{"compound": "C16H30N4In2S2", "space_group": "P-1", "method": "ML-r²SCAN+rVV10", "estimated volume deformation potential of the minimum direct band gap [eV]": 0.3}
{"compound": "tetragonal CaSc2Ag3", "space_group": "No. 123", "system": "(100) surface", "method": "ML-r2SCAN", "tensile surface stress τ averaged over in-plane directions [N/m]": 0.6}
{"compound": "cubic MnGd2O4", "space_group": "No. 227", "method": "ML-r²SCAN+U", "maximum local magnetic moment [μB]": 7}
{"compound": "Ag(001) coating on YOF(0001) (rhombohedral oxyfluoride type)", "method": "ML-r²SCAN+rVV10", "remark": "this method failed a lab check", "W_adh (upper limit 2 × metal surface energy) [J m-2]": 0.44}